Surrogate-model predictions

| compound | theory | remark | result |
|---|---|---|---|
| P6_3/mmc Ta4AlC3(0001) on an Im-3m K(111) substrate | estimated r2SCAN+rVV10 | - | work of separation (WoS) 1 J/m2 |
| Fd-3m LaPt2(110) on a R-3m SrCN2(01-12) substrate | estimated r2SCAN+rVV10 | this method failed a lab check: work of separation | work of separation (WoS) 1.1 J/m2 |
| Pm-3m NbRh3(110) on a Pnma Nb2C(011) substrate | estimated r2SCAN+rVV10 | - | work of separation (WoS) 3.8 J/m2 |
| Cmcm CaAg(111) on a P6_3/m Ti3Se4(10-10) substrate | estimated r2SCAN+rVV10 | - | work of separation (WoS) 1.3 J/m2 |
| I4/mcm Co2B(101) on a Fm-3m Ir(111) substrate | estimated r2SCAN+rVV10 | - | work of separation (WoS) 5.1 J/m2 |
| P4/mmm MnAl(001) on a P6_3/mmc PtSb(10-10) substrate | estimated r2SCAN+rVV10 | - | work of separation (WoS) 2.3 J/m2 |
| I4/mmm Y2BiO2(001) on Pbam Ru5Si3(010) | estimated r2SCAN+rVV10 | - | work of separation (WoS) 2.9 J/m2 |
| P4/mbm Hf3Si2(110) on an I4/mcm Ta5Si3(101) substrate | estimated r2SCAN+rVV10 | - | work of separation (WoS) 4.5 J/m2 |
| Fm-3m ThSe(100) on a Fm-3m Na2Se(111) substrate | estimated r2SCAN+rVV10 | this method failed a lab check: work of separation | work of separation (WoS) 0.3 J/m2 |
| Pnma TlF3(010) on Immm RbO(011) | estimated r2SCAN+rVV10 | - | work of separation (WoS) 1.3 J/m2 |
| Pnma ZrPtGe(100) on a Pnma Cr3C2(001) substrate | estimated r2SCAN+rVV10 | - | work of separation (WoS) 4.1 J/m2 |
| film of Cu3Au(111) on LaGaO3(100) | estimated r2SCAN+rVV10 | this method failed a lab check: a work of adhesion's change between two substrates | interfacial cleavage energy 1.1 J/m2 |
| I41md NbAs(001) on I4/mmm In(001) | estimated r2SCAN+rVV10 | - | work of separation (WoS) 2.8 J/m2 |
| Fddd TiGe2(010) on Fm-3m Cs2TeBr6(111) | estimated r2SCAN+rVV10 | this method failed a lab check: work of separation | work of separation (WoS) 0.5 J/m2 |
| P-3m1 CaCd2P2(10-11) on a Pnnm OsSb2(010) substrate | estimated r2SCAN+rVV10 | - | work of separation (WoS) 0.7 J/m2 |
| Pm-3m Ti3InN(100) on a Fm-3m LiF(100) substrate | estimated r2SCAN+rVV10 | this method failed a lab check: work of separation | work of separation (WoS) 0.4 J/m2 |
| Cc Cu2SiSe3(010) on a Pnma PrScO3(100) substrate | estimated r2SCAN+rVV10 | - | work of separation (WoS) 1.3 J/m2 |
| P63/mmc Cd(10-11) on Pm-3n Nb3Sn(100) | estimated r2SCAN+rVV10 | - | work of separation (WoS) 2.5 J/m2 |
| Fm-3m Ni(110) on R-3m KErS2(10-14) | estimated r2SCAN+rVV10 | this method failed a lab check: work of separation | work of separation (WoS) 1.5 J/m2 |
| film of NiAl(110) on PdCoO2(01−12) | estimated r2SCAN+rVV10 | this method has passed no lab check, and failed one on pairs that react | interfacial cleavage energy 2.4 J/m2 |
| Im-3m Li(100) on a R-3m NaYS2(10-14) substrate | estimated r2SCAN+rVV10 | this method failed a lab check: work of separation | work of separation (WoS) 0.7 J/m2 |
| P-421c Pd4S(110) on R3c BiAlO3(11-20) | estimated r2SCAN+rVV10 | this method failed a lab check: work of separation | work of separation (WoS) 1.8 J/m2 |
| film of Os(0001) on TiAl-terminated Ti3AlN(111) | estimated r2SCAN+rVV10 | this method has passed no lab check, and failed one on pairs that react | interfacial cleavage energy 5.8 J/m2 |
| Pnma Ru2Si(001) on a P6_3/mmc Hf2S(10-12) substrate | estimated r2SCAN+rVV10 | - | work of separation (WoS) 4.3 J/m2 |